Approximate values from a learned model for possibly hypothetical materials (not first-principles results)

With ML-r²SCAN, we obtain for the rhombohedral Y5O4(10-110) surface (No. 166) an E_ads of OH (r2SCAN) of -2.69 eV. Calculations on the trigonal NiCo4Fe4Ge3(11-20) surface (No. 156) with an ML model of the study of adsorption in HSE06 (starting from r²SCAN's structures) yield a H adsorption energy (HSE06) of -0.81 eV. Calculations on the tetragonal Cu2Ir3Ta(103) surface (No. 123) with an ML model of the study of adsorption in HSE06+D4 (starting from r²SCAN's structures) yield a hydrogen adsorption energy E_ads at the HSE06-D4 level of -1.03 eV. Calculations on the rhombohedral Ru6In3Al2Sc6Hf3(01-11) surface (No. 160) with ML-RPBE yield a RPBE-calculated nitrogen adsorption energy ΔE_N* of -1.75 eV. With ML-RPBE, we obtain for the (101) surface of DyPtGe (Pnma) a RPBE-calculated hydrogen adsorption energy ΔE_H* of -0.34 eV. Calculations on the (111) surface of Cu7NiGa16 (Fm-3m) with ML-r²SCAN yield an E_ads of H2O (r2SCAN) of -0.44 eV. Calculations on the orthorhombic Ni2GePb(001) surface (No. 51) with ML-RPBE yield an adsorption energy of CH3 calculated with the RPBE functional of 1.16 eV. With ML-RPBE, we obtain for the triclinic V2ZnO6(101) surface (No. 2) a RPBE-calculated hydrogen adsorption energy ΔE_H* of -0.28 eV.